Estimates for ideal, clean interfaces

formula & method & remark & result \\
\hline
W(110) on Ta-ended TaN(0001) (ε-TaN structure) & estimated r2SCAN+rVV10 & this method has passed no lab check, and failed one on pairs that react & ideal work of separation (W$_{sep}$) 6.33 J/m2 \\
A15 Nb$_3$Au(110) on tetragonal TiGa$_3$(112) & estimated r2SCAN+rVV10 & - & separation work 3.6 J/m2 \\
hexagonal Zn(10$\bar{1}$0) on face-centered cubic Au(111) & estimated r2SCAN+rVV10 & - & separation work 1.98 J/m2 \\
cubic FeNi$_3$(111) on hexagonal LiPd(10$\bar{1}$0) & estimated r2SCAN+rVV10 & - & separation work 3.39 J/m2 \\
hexagonal NiSb(0001) on orthorhombic BaZnOS(110) & estimated r2SCAN+rVV10 & this method failed a lab check: work of separation & separation work 1.73 J/m2 \\
Pnma NiSi(001) on P-421m BaS3(100) & estimated r2SCAN+rVV10 & this method failed a lab check: work of separation & separation work 1.22 J/m2 \\
Ta(110)/ZnF$_2$(100) (rutile type) interface & estimated r2SCAN+rVV10 & this method has passed no lab check, and failed one on pairs that react & ideal work of separation (W$_{sep}$) 2.32 J/m2 \\
orthorhombic Pb$_3$O$_4$(100) on pyroxene-type BiGaO$_3$(100) & estimated r2SCAN+rVV10 & - & separation work 0.73 J/m2 \\